Surrogate-model predictions

ML-estimated HSE predicts that the W_Al-Lu_Al complex in theta-Al2O3 (space group C2/m) has an association energy for E_F at the VBM (positive if bound) of -0.2 eV.
estimated HSE predicts that the Sn_Sc-Ga_Sc complex in cubic Sc2O3 (space group Ia-3) has an association energy for neutral defects (positive if bound) of 0.11 eV.
estimated HSE predicts that Ba on Zr's site next to W on Zr's site in monoclinic ZrO2 (space group P21/c) has an association energy for Ba_Zr (q = -2) + W_Zr (q = 0) ⇌ (Ba_Zr–W_Zr) (q = -2) (positive if bound) of 0.2 eV.
estimated HSE gives the Cr_i-Ta_W complex in tungstenite (WS2) (space group P6_3/mmc) an association energy for E_F at the VBM (positive if bound) of 1.13 eV.
estimated HSE gives a defect pair of a vanadium interstitial and a B substitutional in cubic diamond (C) an association energy for B_C (q = -1) + vanadium_i (q = 0) ⇌ (B_C–vanadium_i) (q = -1) (positive if bound) of 0.39 eV.
ML-predicted HSE predicts that a defect pair of a vanadium interstitial and a substitutional Ag impurity at the In site in ZB InP has an association energy for Ag_In (q = -2) + vanadium_i (q = +1) ⇌ (Ag_In–vanadium_i) (q = -1) (positive if bound) of 1.18 eV.
estimated HSE gives the Li_i-Zn_Cu complex in Cu2O (space group Pn-3m) an association energy for E_F at the CBM (positive if bound) of 0.65 eV.
ML-predicted HSE gives Cd on Zn's site next to Mo on Zn's site in wurtzite ZnO (space group P63mc) an association energy for neutral defects (positive if bound) of 0.14 eV.